Neural-network predictions for real and hypothetical materials (not first-principles results).

Pt2HfZn9 (No. 166)
functional: ML-r2SCAN meta-GGA
unscreened intraband plasma energy: 3.5 eV

SrZn2Sn2 (No. 11)
functional: ML-r2SCAN meta-GGA
unscreened intraband plasma energy: 4.3 eV

Ba3La3MgIn5 (No. 65)
functional: ML-r2SCAN meta-GGA
unscreened intraband plasma energy: 2.4 eV

ThAu2Sn (Fm-3m)
functional: ML-r2SCAN meta-GGA
unscreened intraband plasma energy: 5.8 eV

Sr2Pd3Sn5 (Ibam)
functional: ML-r2SCAN meta-GGA
unscreened intraband plasma energy: 3.7 eV

Ba5LaTe6 (No. 12)
functional: ML-r2SCAN meta-GGA
unscreened intraband plasma energy: 2.2 eV

ZrAg2 (No. 180)
functional: ML-r2SCAN meta-GGA
unscreened intraband plasma energy: 2.9 eV

FeCoZn4 (No. 123)
functional: ML-r2SCAN meta-GGA
unscreened intraband plasma energy: 5.7 eV

TiTaSn4 (No. 140)
functional: ML-r2SCAN meta-GGA
unscreened intraband plasma energy: 3.7 eV

Sc2IrZn (No. 225)
functional: ML-r2SCAN meta-GGA
unscreened intraband plasma energy: 4.7 eV

Ba4RuPd2 (P6/mmm)
functional: ML-r2SCAN meta-GGA
unscreened intraband plasma energy: 2.3 eV

Ca2Ag6P5 (No. 139)
functional: ML-r2SCAN meta-GGA
unscreened intraband plasma energy: 3.1 eV